Surrogate-model predictions

ML-predicted r2SCAN+rVV10 predicts that P21/m ZrS3(001) on F-43m TaRuSb(110) has an interfacial work of separation of 1.51 J m-2.
ML-predicted r2SCAN+rVV10 predicts that an orthorhombic NiSi(001)/pyrite-type PtAs2(110) junction (remark: this method failed a lab check: work of separation) has an interfacial work of separation of 2.47 J m-2.